Within ML-r²SCAN, a VPd2 contact to GaN(10-10) is found to have an interface energy of 1.41 J/m2.
amorphous Si88Y12 oxide was studied in ML-HSE (remark: a learned potential made the glass), where its estimated bandgap energy with band tails included equals 6.11 eV.
Within ML-r2SCAN+rVV10, Rb10YIn2I6Br9 [C2/c, No. 15] is found to have an estimated band gap of 3.39 eV.
Ta2Nb4Ge6B7 [P-3m1, No. 164] was studied in ML-r2SCAN, quasi-harmonic to first order, where its mean linear thermal expansion coefficient at 300 K from r2SCAN equals 7.4 ×10⁻⁶ K⁻¹.
ordered Mg0.75Zn0.25Te(120) [Pmn21, No. 31] was studied in ML-r²SCAN, where its E_vac − E_VBM equals 5.94 eV.
HfZn2Ni6Pt3 [P4/mmm, No. 123] was studied in ML-r²SCAN, where its unscreened plasma frequency equals 3.56 eV.
FeCoPt4 [P4/mmm, No. 123] was studied in ML-r²SCAN, where its formation energy per atom equals -0.22 eV per atom.
Within ML-HSE06 with spin–orbit coupling, In0.5625Ga0.4375As0.6875Sb0.3125/In0.25Al0.75As on AlAs0.1875Sb0.8125(001) (remark: this method failed a lab check) is found to have a valence band offset ΔEv (positive if lower in In0.25Al0.75As) of 0.44 eV.
Within ML-r2SCAN with HSE06 band edges, a TiRu contact to AlGaSb2(001) (remark: this method failed a lab check) is found to have an n-type Schottky barrier of 0.54 eV.
ZnCo4S8 [F-43m, No. 216] was studied in ML-r²SCAN, where its formation energy per atom equals -0.48 eV per atom.
Os2OBr8 [C2/m] was studied in ML-r²SCAN, where its ε(0) equals 10.0.
amorphous Ge78Y18Sc4 oxide was studied in ML-r²SCAN (remark: a learned potential made the glass), where its εs equals 9.4.
Within ML-r2SCAN+rVV10, cubic CuI(110)/tetragonal Mo5Si3(100) (remark: this method failed a lab check) is found to have an ideal work of separation of 1.78 J/m2.
CaLaGe(0001) [P63/mmc, No. 194] was studied in ML-r²SCAN, where its E_surf equals 0.71 J/m2.
SrGeO3/NaSbO3 on GdScO3(001) was studied in an ML model of a dielectric-dependent hybrid with spin–orbit coupling (remark: this method failed a lab check), where its conduction band offset ΔEc (positive if lower in SrGeO3) equals 0.02 eV.
Within ML-r2SCAN+U+rVV10 and PBEsol+U, K5TiCl8 [Cmmm, No. 65] is found to have an ε(0) of 6.13.
Sm3Ir3Ga8 [P6422] was studied in ML-r²SCAN, where its resistivity ρ at 300 K equals 90 uOhm cm.
Within ML-r2SCAN+rVV10, the interface between Sn(100) and wolframite-type InTaO4(−111) (remark: this method failed a lab check) is found to have an ideal work of separation of 0.64 J/m2.
Within ML-r2SCAN+rVV10, melt-quenched amorphous Al–W–Te (45 at.% Al, 12 at.% W and 43 at.% Te) (remark: a learned potential made the glass) is found to have a ΔEf of -0.17 eV per atom.
Within ML-GGA-PBEsol, Ca2PtCdGaAs3 [P3m1, No. 156] is found to have a resistivity ρ at 300 K of 75 uOhm cm.
Mg4Be2Nb5In4CuO26 [P-1] was studied in ML-G0W0 with spin-orbit coupling, where its estimated band gap equals 2.65 eV.
Within an ML model of a dielectric-dependent hybrid with spin–orbit coupling, LaScO3/BaSn0.5Ge0.5O3 on LaInO3(001) (remark: this method failed a lab check) is found to have a valence band offset ΔEv (positive if lower in BaSn0.5Ge0.5O3) of 0.07 eV.
tetragonal AgYTe2(100)/cubic TiC(100) was studied in ML-r2SCAN+rVV10 (remark: this method failed a lab check), where its ideal work of separation equals 0.61 J/m2.
melt-quenched amorphous SiLaTaOx (Si:La:Ta = 50:25:25) was studied in ML-r²SCAN (remark: a learned potential made the glass), where its estimated bandgap energy with band tails included equals 4.13 eV.